Estimates, from a fitted model

Ga₄InK₃O₁₄P₂: ML-estimated band-gap energy = 4.81 electron volts
Be₂SiGeN₄: ML-estimated Young's modulus E = 387 GPa
Nb₁₁N₈: ML-estimated indentation hardness = 558 HV
CsSbPbI₂O₅: ML-estimated atomic volume = 24 Å³
SrVNiP₂O₉: ML-estimated atomic volume = 12.0 Å³
KBa₂Br₅ (P2₁/c, No. 14): ML-estimated formation enthalpy = -2.48 eV/atom
GaSeF: ML-estimated refraction index = 2.2
Ca₀.₈₅Fe₀.₁₅H₂O₂: ML-estimated thermal conductivity λ = 5.9 W/(m K)
Lu₂ZnSe₄: ML-estimated band-gap energy = 1.80 electron volts
Tb3SnC: ML-estimated polycrystalline shear modulus = 69 gigapascals
Cr₀.₀₇Mn₀.₉₃P: ML-estimated Debye temperature Θ_D = 585 kelvin
Al₆₇Cu₁₆.₂W₁₆.₈: ML-estimated Debye temperature Θ_D = 467 kelvin